Estimated by a model fitted to DFT

1. Cu3Au(111) deposited on matlockite-type LaOBr(001): ML-predicted r2SCAN+rVV10 (remark: this method failed a lab check: a work of adhesion's change between two substrates) work of separation 0.4 J/m²
2. Pu2C3-type Y2C3(100)/hexagonal YB2(11-20) stack: ML-predicted r2SCAN+rVV10 work of separation 1.7 J/m²
3. Ir(001) deposited on rock salt-type LiCl(001): ML-predicted r2SCAN+rVV10 (remark: this method failed a lab check: a work of adhesion's change between two substrates) work of separation 0.5 J/m²
4. hexagonal La(0001)/rhombohedral RbHoSe2(0001) stack: ML-predicted r2SCAN+rVV10 (remark: this method failed a lab check: work of separation) work of separation 0.7 J/m²
5. K(110) deposited on molybdenum disilicide-type MoSi2(101): ML-predicted r2SCAN+rVV10 (remark: this method has passed no lab check, and failed one on pairs that react) work of separation 1.2 J/m²
6. Ta(110) deposited on tugarinovite-type MoO2(100): ML-predicted r2SCAN+rVV10 (remark: this method has passed no lab check, and failed one on pairs that react) work of separation 3.4 J/m²
7. L12 PaIr3(100)/CsCl-type PrMg(110) stack: ML-predicted r2SCAN+rVV10 work of separation 4.1 J/m²
8. cubic LaPd3(100)/tetragonal Zr9S2(001) stack: ML-predicted r2SCAN+rVV10 work of separation 4.2 J/m²
9. CsCl-type PrMg(110)/tetragonal Co2B(211) stack: ML-predicted r2SCAN+rVV10 work of separation 3.2 J/m²
10. orthorhombic Si2N2O(100)/hexagonal MoS2(0001) stack: ML-predicted r2SCAN+rVV10 work of separation 0.3 J/m²
11. Mg(0001) deposited on C40-type TaSi2(11−21): ML-predicted r2SCAN+rVV10 (remark: this method has passed no lab check, and failed one on pairs that react) work of separation 2 J/m²
12. orthorhombic LaInO3(100)/tetragonal InGaAs2(100) [zincblende (110)] stack: ML-predicted r2SCAN+rVV10 work of separation 1.3 J/m²